Predictions of a model fitted to DFT for known or invented materials

Within ML-r²SCAN0, cesium fluoride (CsF) [Fm3̄m, No. 225] is found to have a low-frequency dielectric constant of 7.6. Within ML-r²SCAN+rVV10, Zn₄TeS₃ [Pnna, No. 52] is found to have a low-frequency dielectric constant of 9.4. NiBa₂H₆ [Fm3̄m, No. 225] was studied in ML-r²SCAN, where its low-frequency dielectric constant equals 10.8. Cu₃GaY₂S₃O₃ [P2₁, No. 4] was studied in ML-r²SCAN, where its low-frequency dielectric constant equals 16.6.